README: all listed values are machine-learned estimates of what the stated method would give and should not be cited as calculations or measurements. Some random noise has been added.

Density functional theory with ML-r2SCAN+rVV10 puts the work of adhesion (energy per area to part the interface into relaxed surfaces, leaving the impurity where the energy is lower) for the Cr(110)/LiTaO3(10-10) (lithium niobate structure) stack with O at a dose of 6.4e14 cm^-2 between the layers (remark: this method failed a lab check: a work of adhesion's change between two substrates) at 1.2 J/m².
For the interfacial work of separation for TaN-ended Ta2N(10-11) (ε-Fe2N structure) coated with Ba(110), with B at 3/4 monolayer coverage at the boundary (remark: not checked against measurements), the ML-r2SCAN value is 1.7 J/m².
The film-substrate work of separation (including relaxation, with the impurity remaining on the surface where it is more stable) that ML-r2SCAN+rVV10 assigns to an interface holding 1/2 ML of Cl between Be(0001) and KBr(110) (rock salt structure) (remark: this method failed a lab check: a work of adhesion's change between two substrates) is 0.43 J/m2.
Turning to the Ru(0001)/BaO-ended BaZrO3(001) (cubic perovskite structure) stack with O at 5.7 atoms per nm² between the layers (remark: not checked against measurements), the ML-r2SCAN relaxed separation work amounts to 0.6 J/m².
[ML-r2SCAN+rVV10] The work of separation for the Au(001)/NiSi(011) (MnP structure) interface after the addition of 11.1 atoms of Cr per square nanometre (remark: this method has passed no lab check, and failed one on pairs that react) is about 3.05 J/m².
